Estimates, from a fitted model

compound | ML-estimated thermal conductivity [W/m·K]
LiSc0.1Lu0.9F4, 3.95
Cu₂As₁.₉₆P₀.₀₄O₇, 4.18
NiEuSb, 8.7
LiY₀.₇₂Lu₀.₂₈F₄, 4.34
IrRb₂O₃, 1.91
P2₁/c Br₂S₅, 1.55
Ti0.87Zr0.13C, 34.0
F-43m DyMgBi, 2.88
K4B9S9, 3.95
AgSc₂Br₇, 0.70
In₀.₃Hg₂Pb₀.₇, 14.7
Ru₃Sr₃Se₆SF₇, 1.29
AsCs₃S₃, 0.57
SnK₃Se₃, 0.80
CoRb₂S₂, 1.44
BiTaLi₄O₆, 1.27
Rb3Yb3W6CS26, 1.42
CuSi2O5, 6.4
ZnS₃C, 1.66
CoCdP, 8.4
ordered Mg₂Si₀.₇₅Ge₀.₂₅, 4.02
Ba0.3Sr0.7F2, 3.36
Mg₃Si₃Gd₂O₁₂, 3.40
CdAgAs, 1.19
MoCa₂AlO₆, 3.86
Pnma Na₀.₄In₀.₉₆Sn₁.₆O₄, 2.15
Tl₀.₈₅K₀.₁₅Ag₉Te₅, 0.200
Cu₂VAl, 22.6
NaCo2Sb4AsO10, 1.40
TaBaN₃, 4.27
In₀.₉₇Ga₀.₀₃As, 13.0
Ti₃Rb₄Te₉, 0.59